Neural-network predictions for real and hypothetical materials.

hexagonal Al₆SiGe₂Pd₉ (P6/mmm) was studied in ML-r2SCAN, where its N(E_F) equals 0.29 per eV per atom.
orthorhombic Si₅Ti₅Zn₆ (Amm2) was studied in ML-r2SCAN, where its N(E_F) equals 0.39 per eV per atom.
ScNiIn2 (Cmcm) was studied in ML-r2SCAN, where its N(E_F) equals 0.42 per eV per atom.
hexagonal HgC₆ (P6₃/mmc) was studied in ML-r2SCAN, where its N(E_F) equals 0.17 per eV per atom.